Rough figures, taken from calculations and perturbed at random

At the approximate HSE06 level, tin on the hafnium site next to a native oxygen interstitial in monoclinic hafnium(IV) oxide shows an Eb for neutral defects (isolated defects minus complex) of 0.02 eV. According to approximate HSE06, gallium on the aluminum site next to a nitrogen vacancy in aluminium nitride has an Eb for (Ga_Al–V_N)^2- formed from Ga_Al^0 + V_N^2- (isolated defects minus complex) of 0.93 eV.